Approximate values: calculated results with some random noise added.

Our approximate HSE06 estimate of the transition level above valence band (+1/0) for As on Si's site next to S on O's site in alpha-quartz SiO2 (P3221) is about 4.27 eV.
The short answer is that the approximate HSE06 transition level above valence band (+2/+1) for the hydrogen–manganese complex (H_i–Mn_Ga) in wurtzite gallium mononitride (P6_3mc, No. 186) is 0.21 eV.
For the vacancy–carbon complex (V_N–C_N) in beta-trisilicon tetranitride (P6_3/m, No. 176), approximate PBE0 gives the transition level above valence band (+2/0) as 1.29 eV.
Using approximate r2SCAN, we find that the transition level above valence band (+1/0) for the silicon–boron complex (Si_Al–B_Al) in w-aluminium nitride is 3.92 eV.
For interstitial O in bixbyite In2O3 (Ia-3), the approximate PBE0 transition level above valence band (0/-2) is 2.8 eV.
Q: What is the approximate PBE0 transition level above valence band (-1/-3) for the zinc–gallium complex (Zn_Al–Ga_Al) in α-aluminum(III) oxide (remark: some electrons of Ga_Al–Zn_Al(-3) may be the host's own)? A: 8.04 eV.
The value we adopt for the approximate HSE06 transition level above valence band (+1/-1) of the vacancy–yttrium complex (V_O–Y_Hf) in hafnium(IV) silicate (HfSiO4) (I4_1/amd, No. 141) is 3.48 eV.
The approximate PBE0 data give the transition level above valence band (0/-1) for the carbon–carbon complex (C_Si–C_Si) in alpha-quartz silicon(IV) oxide (P3_221, No. 154) (remark: C_Si–C_Si(0) may not be converged; the host may rearrange around C_Si–C_Si(-1)) as about 6.08 eV.
The approximate r2SCAN data give the transition level above valence band (-1/-3) for the lanthanum–germanium complex (La_Al–Ge_Al) in alpha-aluminum(III) oxide (remark: some electrons of Ge_Al–La_Al(-3) may be the host's own) as about 6.61 eV.
In approximate r2SCAN, the transition level above valence band (0/-2) associated with P on Si's site next to P on Si's site in HfSiO4 (I41/amd) is about 5.59 eV.
For a vacancy of Mg next to a vacancy of Mg in MgO (Fm-3m) (remark: v_Mg–v_Mg(-4) may not be converged), we find the approximate PBE0 transition level above valence band (-3/-4) to be 2.43 eV.
